# Properties predicted by machine learning for materials that may not exist (not calculations)

Task: estimate the ML-r2SCAN+rVV10 result for the magnesium(0001)/1L-MoSe₂ junction.
Answer: work per unit area to rigidly separate the interface 0.50 J m-2

Task: estimate the ML-r2SCAN+rVV10 result for monolayer ZrS3 on Os(10-10).
Answer: work per unit area to rigidly separate the interface 4.11 J m-2

Task: estimate the ML-r2SCAN+rVV10 result for the vanadium(110)/1L-MoS₂ junction.
Answer: work per unit area to rigidly separate the interface 2.55 J m-2

Task: estimate the ML-r2SCAN+rVV10 result for monolayer SnSe on TaC(100).
Answer: work per unit area to rigidly separate the interface 0.85 J m-2

Task: estimate the ML-r2SCAN+rVV10 result for monolayer PtSe2 on RhTe2.
Answer: work per unit area to rigidly separate the interface 0.38 J m-2

Q: What does ML-r2SCAN+rVV10 give for the silver(111)/1L-PdSe₂ junction?
A: The work per unit area to rigidly separate the interface is 0.99 J m-2.

Q: What does ML-r2SCAN+rVV10 give for monolayer PdS2 on Ni(100)?
A: The work per unit area to rigidly separate the interface is 2.70 J m-2.

Task: estimate the ML-r2SCAN+rVV10 result for monolayer HfS2 on Ir(100).
Answer: work per unit area to rigidly separate the interface 2.03 J m-2

Task: estimate the ML-r2SCAN+rVV10 result for the rhodium ditelluride/1L-HfSe₂ junction.
Answer: work per unit area to rigidly separate the interface 0.28 J m-2

Task: estimate the ML-r2SCAN+rVV10 result for the copper(111)/1L-ZrNCl junction.
Answer: work per unit area to rigidly separate the interface 0.37 J m-2

Task: estimate the ML-r2SCAN+rVV10 result for the vanadium nitride (100)/1L-GaS junction.
Answer: work per unit area to rigidly separate the interface 0.49 J m-2

Q: What does ML-r2SCAN+rVV10 give for monolayer PtS2 on Pd(111)?
A: The work per unit area to rigidly separate the interface is 1.75 J m-2.

Q: What does ML-r2SCAN+rVV10 give for monolayer TiS3 on Ni(111)?
A: The work per unit area to rigidly separate the interface is 2.31 J m-2.

Task: estimate the ML-r2SCAN+rVV10 result for the molybdenum disilicide (110)/1L-SnO junction.
Answer: work per unit area to rigidly separate the interface 1.30 J m-2

Task: estimate the ML-r2SCAN+rVV10 result for the scandium(101̄0)/1L-α-In₂Se₃ (tetrahedral indium down) junction.
Answer: work per unit area to rigidly separate the interface 6.47 J m-2

Q: What does ML-r2SCAN+rVV10 give for monolayer h-BN on Tl(0001)?
A: The work per unit area to rigidly separate the interface is 0.28 J m-2.

Task: estimate the ML-r2SCAN+rVV10 result for the tungsten disilicide (110)/1L-WSe₂ junction.
Answer: work per unit area to rigidly separate the interface 0.67 J m-2

Task: estimate the ML-r2SCAN+rVV10 result for monolayer WSi2N4 on Ag(111).
Answer: work per unit area to rigidly separate the interface 0.45 J m-2

Task: estimate the ML-r2SCAN+rVV10 result for the vanadium nitride (100)/1L-ZrSe₃ junction.
Answer: work per unit area to rigidly separate the interface 1.05 J m-2

Q: What does ML-r2SCAN+rVV10 give for the ruthenium(101̄1)/1L-HfS₂ junction?
A: The work per unit area to rigidly separate the interface is 1.88 J m-2.

Task: estimate the ML-r2SCAN+rVV10 result for the PtTe/1L-BiOCl junction.
Answer: work per unit area to rigidly separate the interface 0.23 J m-2

Q: What does ML-r2SCAN+rVV10 give for monolayer GaTe on Fe(100)?
A: The work per unit area to rigidly separate the interface is 1.55 J m-2.

Task: estimate the ML-r2SCAN+rVV10 result for the scandium(0001)/1L-MoSe₂ junction.
Answer: work per unit area to rigidly separate the interface 2.19 J m-2

Q: What does ML-r2SCAN+rVV10 give for the platinum ditelluride/1L-BiOBr junction?
A: The work per unit area to rigidly separate the interface is 0.22 J m-2.